Estimates for ideal, clean interfaces

Q: What does ML-estimated r2SCAN+rVV10 give for TaRu(101)/SbI3(10-11) (remark: this method failed a lab check: work of separation)?
A: The work of separation is 2.03 J/m².

Task: estimate the ML-estimated r2SCAN+rVV10 result for Zr2Ni(110)/PaN(111).
Answer: work of separation 3.27 J/m²